Key facts about AlScBr6
• ML-estimated highest phonon frequency: 13.2 THz

Key facts about Ba3.1Gd0.9Bi3
• ML-estimated highest phonon frequency: 3.80 THz

Key facts about Tl3TaO8
• ML-estimated highest phonon frequency: 23.8 THz